Surrogate-model predictions for possibly hypothetical materials

| Formula | Symmetry | Case | Functional | Result |
|---|---|---|---|---|
| Mo6 Nb1 Se8 | R-3 | - | ML-r2SCAN | electronic DOS g(EF) 0.414 per eV per atom |
| Cd1 In4 P4 S1 | R3m | at 300 kelvin | ML-r²SCAN+rVV10 | lattice part of the thermal conductivity along c 15.3 W/(m K) |
| RaPtWO6 | P312 | - | ML-r2SCAN | vibrational free energy at 1000 K -252 meV atom⁻¹ |
| At1 N2 Na7 | R3m | - | ML-r²SCAN + SOC | magnitude of the valence-band spin splitting 0.28 meV |